Estimates for ideal, clean interfaces

{"compound": "tetragonal Sn (101) deposited on cubic Rb2Te (111)", "method": "ML-predicted r2SCAN+rVV10", "remark": "this method failed a lab check: work of separation", "work of separation [J/m²]": 0.33}
{"compound": "fcc Rh (110) deposited on orthorhombic Li2PdO2 (001)", "method": "ML-predicted r2SCAN+rVV10", "remark": "this method failed a lab check: work of separation", "work of separation [J/m²]": 1.64}
{"compound": "bcc Li (110) deposited on rutile RuO2 (110)", "method": "ML-predicted r2SCAN+rVV10", "work of separation [J/m²]": 3.47}
{"compound": "monoclinic SrSiO3 (11-1) deposited on chalcopyrite CaGeN2 (100)", "method": "ML-predicted r2SCAN+rVV10", "work of separation [J/m²]": 1.28}
{"compound": "tetragonal HfH2 (101) deposited on hexagonal VP (10-10)", "method": "ML-predicted r2SCAN+rVV10", "work of separation [J/m²]": 2.28}
{"compound": "hexagonal WC (10-11) deposited on trigonal MgAl2C2 (10-11)", "method": "ML-predicted r2SCAN+rVV10", "remark": "this method failed a lab check: work of separation", "work of separation [J/m²]": 2.31}
{"compound": "P21/c NdSe2(100) on Pbca PdSe2(001)", "method": "ML-predicted r2SCAN+rVV10", "work of separation [J/m²]": 0.62}
{"compound": "monoclinic HfSe3 (001) deposited on perovskite GdGaO3 (100)", "method": "ML-predicted r2SCAN+rVV10", "work of separation [J/m²]": 0.69}
{"compound": "tetragonal Nb5Te4 (110) deposited on fcc Au (110)", "method": "ML-predicted r2SCAN+rVV10", "work of separation [J/m²]": 1.3}
{"compound": "Pnma PtSi(100) on P-6m2 WC(10-10)", "method": "ML-predicted r2SCAN+rVV10", "work of separation [J/m²]": 2.98}
{"compound": "NiAl (110)/Ta-terminated tungsten carbide-type TaN (10−11)", "method": "ML-predicted r2SCAN+rVV10", "remark": "this method has passed no lab check, and failed one on pairs that react", "work of separation [J/m²]": 3.65}
{"compound": "cubic TiIr3 (110) deposited on cubic HfRu (110)", "method": "ML-predicted r2SCAN+rVV10", "work of separation [J/m²]": 5.11}
{"compound": "FeB-type ZrGe (001) deposited on cubic AlAs (111)A", "method": "ML-predicted r2SCAN+rVV10", "remark": "this method failed a lab check: work of separation", "work of separation [J/m²]": 1.49}
{"compound": "P-3m1 SrMg2As2(0001) on Cmcm TlI(010)", "method": "ML-predicted r2SCAN+rVV10", "work of separation [J/m²]": 0.41}
{"compound": "tetragonal FePd (101) deposited on trigonal BaMg2Sb2 (10-11)", "method": "ML-predicted r2SCAN+rVV10", "remark": "this method failed a lab check: work of separation", "work of separation [J/m²]": 1.52}
{"compound": "rhombohedral NiS (11-20) deposited on hexagonal GaN (10-10)", "method": "ML-predicted r2SCAN+rVV10", "remark": "this method failed a lab check: work of separation", "work of separation [J/m²]": 1.03}
{"compound": "Pm-3m CuAu3(111) on I41/amd LuPO4(110)", "method": "ML-predicted r2SCAN+rVV10", "remark": "this method failed a lab check: work of separation", "work of separation [J/m²]": 0.75}
{"compound": "zircon-type HfSiO4 (101) deposited on β-NaN3 (01-12)", "method": "ML-predicted r2SCAN+rVV10", "work of separation [J/m²]": 1.21}
{"compound": "Pnma PtSi(100) on R32 Ni3S2(10-11)", "method": "ML-predicted r2SCAN+rVV10", "work of separation [J/m²]": 1.65}
{"compound": "hexagonal Mg (10-10) deposited on tetragonal ScPO4 (110)", "method": "ML-predicted r2SCAN+rVV10", "remark": "this method failed a lab check: work of separation", "work of separation [J/m²]": 0.63}
{"compound": "Fm-3m SrF2(110) on F-43m CuI(100)", "method": "ML-predicted r2SCAN+rVV10", "work of separation [J/m²]": 0.33}
{"compound": "Pt (001)/CdF2 (110)", "method": "ML-predicted r2SCAN+rVV10", "remark": "this method failed a lab check: a work of adhesion's change between two substrates", "work of separation [J/m²]": 1.07}
{"compound": "Pb (001)/MgSiN2 (100)", "method": "ML-predicted r2SCAN+rVV10", "remark": "this method failed its lab check", "work of separation [J/m²]": 0.86}
{"compound": "hexagonal NdGa2 (10-12) deposited on body-centered tetragonal In (101)", "method": "ML-predicted r2SCAN+rVV10", "work of separation [J/m²]": 1.68}
{"compound": "cubic LaRh2 (100) deposited on cementite-type Cr3C (011)", "method": "ML-predicted r2SCAN+rVV10", "work of separation [J/m²]": 3.88}
{"compound": "hexagonal Ta2GaC (0001) deposited on rhombohedral RbLuSe2 (0001)", "method": "ML-predicted r2SCAN+rVV10", "remark": "this method failed a lab check: work of separation", "work of separation [J/m²]": 0.46}
{"compound": "cubic HfRu (100) deposited on MAX-phase Ti2GaN (10-10)", "method": "ML-predicted r2SCAN+rVV10", "work of separation [J/m²]": 2.92}
{"compound": "I-4 Ni3P(110) on Fm-3m SnF3(100)", "method": "ML-predicted r2SCAN+rVV10", "remark": "this method failed a lab check: work of separation", "work of separation [J/m²]": 0.51}
{"compound": "orthorhombic Hf3AlN (010) deposited on cubic MgSe2 (110)", "method": "ML-predicted r2SCAN+rVV10", "remark": "this method failed a lab check: work of separation", "work of separation [J/m²]": 3.78}
{"compound": "Pm-3m NbRh3(100) on Fm-3m ScB12(110)", "method": "ML-predicted r2SCAN+rVV10", "work of separation [J/m²]": 4.64}
{"compound": "cubic SrPd2 (111) deposited on fcc Al (110)", "method": "ML-predicted r2SCAN+rVV10", "work of separation [J/m²]": 2.32}
{"compound": "Fm-3m AcH2(110) on I41/a CaZnF4(112)", "method": "ML-predicted r2SCAN+rVV10", "remark": "this method failed a lab check: work of separation", "work of separation [J/m²]": 1.31}